Machine-learning estimates, not calculations

Crystal  Space group  System  Functional  Result
MgO  Fm-3m  Nb_Mg + V_Mg complex with charge +1, rock-salt  ML-estimated r2SCAN  migration barrier 3.4 eV
4H-SiC  -  substitutional Co on the C sublattice diffusing with a C vacancy in the +3 charge state  ML-estimated r2SCAN  energy barrier for diffusion (excluding formation) 5.55 eV
ZnO  P63mc  vacancy-mediated Mn diffusion, wurtzite, on Zn's site, paired with a vacancy of Zn, charge -2  ML-estimated HSE06  energy barrier for diffusion (excluding formation) 1.26 eV
TiO2  I41/amd  Fe migration by the interstitial mechanism, anatase, charge 0  ML-estimated HSE06  hopping barrier for long-range diffusion 0.86 eV
Ge  -  Ca on Ge moving with a neighbouring V_Ge, q = +2, diamond-cubic  ML-predicted r2SCAN  rate-limiting migration barrier 1.74 eV
SnO2  -  Br atom at an interstitial site [+3], rutile  ML-r2SCAN  energy barrier for diffusion (excluding formation) 1.19 eV
GaP  -  Be_Ga-V_Ga pair in charge state -4, zinc-blende  ML-predicted r2SCAN  migration barrier 2.09 eV
SiGe  -  Zr interstitial in the +2 charge state, ordered zinc-blende  ML-predicted r2SCAN  hopping barrier for long-range diffusion 1.91 eV
Co  P63/mmc  interstitial N diffusion, hcp  ML-estimated r2SCAN  migration enthalpy 1.2 eV
GaSb  F-43m  W_Ga + V_Ga complex, q = -2, zinc-blende  surrogate r2SCAN  migration barrier 1.96 eV
MoS2  P63/mmc  Ta migration by the interstitial mechanism, bulk 2H, charge +3  estimated r2SCAN  migration energy 1.49 eV
bixbyite In2O3  -  diffusing W interstitials in charge state +4  ML-predicted r2SCAN  migration barrier 1.75 eV
zinc-blende ZnTe  -  +1 state of Mo on interstitial sites  ML-estimated r2SCAN  activation energy for migration 0.99 eV
cuprite Cu2O  -  Ag interstitial with charge +1  ML-predicted HSE06  energy barrier for diffusion (excluding formation) 0.26 eV
CaF2  -  0 state of Zr on the Ca site paired with a Ca vacancy, fluorite-type  ML-r2SCAN  migration barrier 3.03 eV